Surrogate-model predictions

crystal	method	work of separation [J/m²]
cubic LaB₆ (111)/tetragonal Zr₂Ni (110) stack	ML-r2SCAN+rVV10	2.95